Machine-learning estimates, not calculations

Formula	Method	Remark	Interfacial work of separation [J/m^2]
FePt(100)/LiZn(110) interface	ML-estimated r2SCAN+rVV10	-	3.13
FePt(100)/LiPd(10-10) interface	ML-estimated r2SCAN+rVV10	-	3.29
HgIn(01-12)/trigonal SiO₂(10-10) interface	ML-estimated r2SCAN+rVV10	this method failed a lab check: work of separation	1.61
P63/mmc Pt2Si3(0001) on I-42d CdGeAs2(110)	ML-estimated r2SCAN+rVV10	this method failed a lab check: work of separation	1.4
Pnnm CrB4(101) on Fm-3m Ca(100)	ML-estimated r2SCAN+rVV10	-	2.66
Au(110)/TiRe(100) interface	ML-estimated r2SCAN+rVV10	-	3.94
V₆Si₅(110)/SiO₂(101) [I-42d] interface	ML-estimated r2SCAN+rVV10	this method failed a lab check: work of separation	2.46
Pm-3n Nb3Sn(100) on R-3m NaN3(01-12)	ML-estimated r2SCAN+rVV10	this method failed a lab check: work of separation	1.19
AgScO₂(01-12)/SrMg₂N₂(10-11) interface	ML-estimated r2SCAN+rVV10	-	0.85
PdGe(011)/K₂PtS₂(011) interface	ML-estimated r2SCAN+rVV10	this method failed a lab check: work of separation	0.82
Pcca BiGaO3(001) on P63mc ZnO(11-20)	ML-estimated r2SCAN+rVV10	-	1.46
LaPd₃(100)/FePt(001) interface	ML-estimated r2SCAN+rVV10	-	4.07
P4/mmm MnPt(001) on Pnnm FeP2(010)	ML-estimated r2SCAN+rVV10	this method failed a lab check: work of separation	2.93
Ca₃PN(100)/CdAs₂O₆(10-10) interface	ML-estimated r2SCAN+rVV10	-	2.42
ThN(100)/SrNbO₃(101) interface	ML-estimated r2SCAN+rVV10	-	2.31
Hf(0001) coating on BiOCl(001) (matlockite type)	ML-estimated r2SCAN+rVV10	this method failed a lab check: a work of adhesion's change between two substrates	1.76
Pt(001) coating on LaB₆(111) (calcium hexaboride type)	ML-estimated r2SCAN+rVV10	this method has passed no lab check, and failed one on pairs that react	3.24
La(111) coating on TaN(10−10) (tungsten carbide structure)	ML-estimated r2SCAN+rVV10	this method has passed no lab check, and failed one on pairs that react	2.71
P6/mmm YSi2(10-10) on Pm-3m PaIr3(110)	ML-estimated r2SCAN+rVV10	-	4.58
Cs(110)/Pd₃Te₂(110) interface	ML-estimated r2SCAN+rVV10	-	1.29
WSi₂(110)/InSe(0001) [P6₃/mmc] interface	ML-estimated r2SCAN+rVV10	this method failed a lab check: work of separation	0.69
K₂MgH₄(001)/PrOI(001) interface	ML-estimated r2SCAN+rVV10	-	0.14
Fe(110) coating on N-terminated Ti₃AlN(111) (antiperovskite type)	ML-estimated r2SCAN+rVV10	this method has passed no lab check, and failed one on pairs that react	4.01
In(101)/RbSmO₂(10-11) interface	ML-estimated r2SCAN+rVV10	this method failed a lab check: work of separation	0.44